Approximate values from a learned model for real and hypothetical materials (not simulated directly)

When a Co21Sn2B6(211) slab (Im-3m, No. 229) is calculated with ML-r2SCAN, the surface energy is 2.2 J/m2.

When the (102) surface of W2Rh9Ga (P4/mmm) is calculated with ML-r2SCAN, the surface energy is 2.6 J/m2.